We used a machine-learned model to estimate what the named method would give for every value below; these are not calculations or measurements. Some random noise has been added.

For Cu(111) on N-ended TaN(10-12) (tungsten carbide structure) with C at 9.7 atoms per nm² trapped beneath the film (remark: this method has passed no lab check, and failed one on pairs that react), the ML-estimated r2SCAN+rVV10 interfacial work of separation (both surfaces relaxed, impurity retained by the one that binds it more strongly) is 1.7 J/m².
For In(101) on aluminium diboride-type MgB2(10-11) with 0.86 ML of Cl where the two meet (remark: not checked against measurements), the ML-estimated r2SCAN work of separation after relaxation is 0.18 J/m².
The ML-estimated r2SCAN+rVV10 prediction for the relaxed separation work of an overlayer of Rh(111) on TiSi(110) (FeB structure) with 8.1 atoms of O per square nanometre at the buried interface (remark: this method has passed no lab check, and failed one on pairs that react) is about 3.18 J/m².
Note on RuAl(110) on Hf-ended SrHfO3(101) (orthorhombic perovskite structure) with 10.5 atoms of N per square nanometre where the two meet (remark: this method failed a lab check: a work of adhesion's change between two substrates): interfacial work of separation (both surfaces relaxed, impurity retained by the one that binds it more strongly) with ML-estimated r2SCAN+rVV10 is about 1.29 J/m2.
The ML-estimated r2SCAN prediction for the film-substrate work of separation (including relaxation, with the impurity remaining on the surface where it is more stable) of a layer of Ag(111) on a substrate of C49-type TiSi2(001) with C impurities at 9.1e14 cm⁻² sandwiched between them (remark: not checked against measurements) is 1.0 J/m².
[ML-estimated r2SCAN] The relaxed film-substrate work of separation for Al(001) on Ga2O3(010) (β-gallia structure) with Mg at an areal density of 11.6 nm^-2 trapped beneath the film (remark: not checked against measurements) is about 1.39 J/m2.
System: a layer of TiN(001) on a substrate of MnP-type NiGe(210) with N impurities at 5.0e14 cm⁻² sandwiched between them (remark: not checked against measurements); functional: ML-estimated r2SCAN; work of separation after relaxation: 1.35 J/m2.
For reference, the ML-estimated r2SCAN relaxed work of separation for Pt3Sn(111) on rhombohedral trifluoride-type AlF3(01-12) with 1/3 ML of N trapped beneath the film (remark: not checked against measurements) is 0.2 J/m².
If ML-estimated r2SCAN+rVV10 is used for the Ag(001)-on-SnO2(101) (rutile structure) interface carrying 12.9 atoms of C per square nanometre (remark: this method failed a lab check: a work of adhesion's change between two substrates), the resulting relaxed separation work (lower of the values for leaving the impurity on the film or on the substrate) is about 0.7 J/m2.
In this work, the separation energy per unit area (after relaxation, impurity kept on the side that minimizes the energy) for an interface holding C at 0.60 monolayer coverage between Ag(001) and PtCoO2(01-12) (delafossite structure) (remark: this method has passed no lab check, and failed one on pairs that react) at the ML-estimated r2SCAN+rVV10 level is about 0.70 J/m².
We consider the interface between Ni(111) and Y2O3(110) (bixbyite structure) containing 8.8e14 atoms/cm² of Mg (remark: this method failed a lab check: a work of adhesion's change between two substrates), for which the ML-estimated r2SCAN+rVV10 interfacial work of separation is about 1.32 J/m2.
